Estimates, from a fitted model

# ML-estimated enthalpy of formation [eV/atom]
Rb5TcTe2O10 -1.70
BeTeO4 -1.75
Si2Te3O7 -1.86
La2Se7Zr2 (Fd-3m) -1.88
Ir3P4 -0.73
ScAu3 -0.63
Lu5Au3 (I4/mcm) -0.75
NiWS4 -0.56